Estimates, from a fitted model

# ML-estimated incompressibility [gigapascals]
Ta4Fe8HgO19 | 160
Ce4Mo (I4/m) | 35
Pt2F | 160
IrB | 280
La2Te2S | 54
Nd3H2C2S2N4 | 68
Ce3Ga | 37
Ta3Pd | 230
Ba(OH)2·H2O | 33
K1.26Na0.74Se | 21
SrFe3BrF7 | 64
Ho2Ti2Te7 (Fd-3m) | 41
Sr3In2 | 25
EuBr2 | 29
KPb2Br5 | 16
Ho2Si4GeN6 | 140
NaV(SiS3)2 | 36
TbFeSnSi2 | 110
Zn0.9Fe0.1Se | 62
Ca5P3O10.66F2.34H0.025 | 90
BaSm2O4 | 110
VTaMo | 230
Fe0.49Mn0.51 | 130
Ca0.95Ba0.05H2O2 | 33